Note: every value here is a machine-learned estimate of the named method's result; none was calculated or measured. Some random noise has been added.

Note that the ML-estimated r2SCAN+rVV10 impurity-modified work of separation for the Ta(110)/rock salt-type TiN(001) interface with 5.6e14 Cl atoms per square centimetre (remark: this method has passed no lab check, and failed one on pairs that react) is about 0.6 J/m2.
The value we adopt for the ML-estimated HSE06 binding energy (neutral pair relative to its separate neutral parts, positive if bound) of the first-neighbour pair formed by substitutional Cl on the O site and one Pd atom in an interstitial position in ZrSiO4 (I41/amd) is 0.6 eV.
Our ML-estimated r2SCAN estimate of the segregation energy (best interface site versus semiconductor bulk, negative values favour pile-up) for Hf at an interstitial site at the interface of Si(111) with an overlayer of Ti2Ga3 (remark: an idealized interface) is -2.3 eV.
Modelling θ-Al2O3 containing a single O vacancy and the Ta-on-Al substitution as nearest neighbours with ML-estimated HSE06, one finds that the pair binding energy (neutral charge states, negative if unbound) is about 0.58 eV.
The ML-estimated r2SCAN functional places the segregation energy (energy change on moving the dopant from inside the semiconductor to its most stable interface site) for H at an interstitial site where Nb5Si3 (relaxed from COD 1528784) meets SiGe(001) (remark: an idealized interface) at -1.51 eV.
Method: ML-estimated HSE06; property: pair dissociation energy (energy needed to split the neutral pair into isolated neutral defects); structure: 4H-SiC containing one Ag atom in an interstitial position and one Li atom in an interstitial position as nearest neighbours; value: 1.6 eV.
Within ML-estimated r2SCAN, the work of separation (relaxed separated slabs minus the joined interface, per unit area, with the impurity on its preferred side) for CrB-type VB(101) covered first with a sheet density of 1.3e15 F atoms per cm² and then with NiAl(110) (remark: not checked against measurements) comes to 0.73 J/m2.
With exchange and correlation described by ML-estimated r2SCAN+rVV10, the relaxed separation work (lower of the values for leaving the impurity on the film or on the substrate) for CdF2(111) (fluorite structure) covered first with Cl at an areal density of 6.4 nm^-2 and then with Pd(001) (remark: this method failed a lab check: a work of adhesion's change between two substrates) is 0.44 J/m2.
ML-estimated r2SCAN relaxed work of adhesion for the Sn(100)/MoO2(100) (tugarinovite structure) interface with a sheet density of 7.3e14 S atoms per cm² (remark: not checked against measurements): about 0.69 J/m2.
For a defect pair in SiGe, ordered as zinc blende (the real alloy is random) with the P-on-Ge substitution next to the vanadium interstitial, the binding energy (cost of moving the two defects far apart, all species neutral) at the ML-estimated HSE06 level of theory is 1.0 eV.
For a layer of Cu(111) on a substrate of Zr-ended ZrB2(0001) (aluminium diboride structure) with 6.6 atoms of B per square nanometre sandwiched between them (remark: this method has passed no lab check, and failed one on pairs that react), the relaxed interfacial work of separation at the ML-estimated r2SCAN+rVV10 level of theory is 4.7 J/m2.
